Surrogate-model predictions

surrogate r2SCAN+rVV10 run on Fddd TiSi2(111) on Im-3m Li(110) finished: work of separation (WoS) = 1.86 J/m^2
surrogate r2SCAN+rVV10 run on α-W (110) grown on cubic AuZn (111) finished: work of separation (WoS) = 3.36 J/m^2
surrogate r2SCAN+rVV10 run on Pm-3n V3Sb(111) on I4/mmm In(101) finished: work of separation (WoS) = 2.58 J/m^2
surrogate r2SCAN+rVV10 run on tetragonal PdHg (110) grown on C15 NdMg2 (110) finished: work of separation (WoS) = 2.3 J/m^2
surrogate r2SCAN+rVV10 run on tetragonal Pd4S (110) grown on orthorhombic perovskite NaMgF3 (001) (remark: this method failed a lab check: work of separation) finished: work of separation (WoS) = 0.69 J/m^2
surrogate r2SCAN+rVV10 run on cubic Nb3Sn (100) grown on hexagonal Ru (10-10) finished: work of separation (WoS) = 4.83 J/m^2
surrogate r2SCAN+rVV10 run on fcc Cu (100) grown on orthorhombic SrSn (111) finished: work of separation (WoS) = 1.83 J/m^2
surrogate r2SCAN+rVV10 run on fcc Pb (111) grown on orthorhombic BaPdS2 (110) (remark: this method failed a lab check: work of separation) finished: work of separation (WoS) = 0.54 J/m^2
surrogate r2SCAN+rVV10 run on zinc-blende ZnTe (111)B grown on hexagonal CdS (0001)A finished: work of separation (WoS) = 1.55 J/m^2
surrogate r2SCAN+rVV10 run on hexagonal Zr5Al3C (10-10) grown on hexagonal Hf (10-11) finished: work of separation (WoS) = 3.38 J/m^2
surrogate r2SCAN+rVV10 run on R-3c LaCuO3(01-12) on Cmcm TiSi2(010) finished: work of separation (WoS) = 5.71 J/m^2
surrogate r2SCAN+rVV10 run on rhombohedral MgTiO3 (01-12) grown on rhombohedral Fe2O3 (01-12) finished: work of separation (WoS) = 3.05 J/m^2